Calculated results with some random noise added

Crystal  Symmetry  System  Theory  Remark  Result
wurtzite GaN  P63mc  complex of a Fe_Ga substitution and interstitial fluorine  approximate HSE06  Fe_Ga–F_i(+1) can rearrange into a lower defect; Fe_Ga–F_i can rearrange into a lower defect; F_i can rearrange into a lower defect  pair binding energy (Fe_Ga(0) + F_i(+1) → Fe_Ga–F_i(+1)) -0.07 eV
monoclinic ZrO2  P21/c  complex of substitutional Cl on the O sublattice and Ga on the Zr site  approximate HSE06  -  binding energy associated with Cl_O(-1) + Ga_Zr(-1) → Cl_O–Ga_Zr(-2) 1.71 eV
bixbyite Y2O3  -  nearest-neighbor pair of substitutional Si on the Y sublattice and Al replacing an Y atom  approximate HSE06  some electrons of Al_Y–Si_Y(-2) may be the host's own; some electrons of Si_Y(-2) may be the host's own  binding energy (positive if they attract) (Fermi level at the conduction band's bottom) -0.23 eV
α-Al2O3  -  single F atom replacing O next to a vacancy left by a missing O atom  approximate HSE06  -  binding energy (positive if they attract) (F_O(+1) + v_O(+1) → F_O–v_O(+2)) -0.07 eV
4H-SiC  -  Ga in place of one Si atom paired with Mg on the Si site  approximate HSE06  -  binding energy (positive if they attract) (Ga_Si(-1) + Mg_Si(0) → Ga_Si–Mg_Si(-1)) 0.28 eV
polar orthorhombic HfO2  -  1NN complex of one Y atom in place of a host Hf atom with one Al atom in place of a host Hf atom  approximate HSE06  -  binding energy of the -2 complex 0.42 eV
zircon-type ZrSiO4  -  1NN complex of substitutional N on the O site with Y at a site normally held by Zr  approximate HSE06  N_O–Y_Zr(+4) may not be converged; the host may rearrange around N_O–Y_Zr(+4); N_O(+5) can rearrange into a lower defect; N_O(+5) may not be converged; the host may rearrange around N_O(+5)  binding energy (positive if they attract) (N_O(+5) + Y_Zr(-1) → N_O–Y_Zr(+4)) 2.09 eV
InGaZnO4  P2/m  Mg substituting for Zn in the first coordination shell of the Li_Zn substitutional defect, an ordered alloy  approximate HSE06  -  charge-conserving binding energy for Li_Zn(+1) + Mg_Zn(0) → Li_Zn–Mg_Zn(+1) 0.03 eV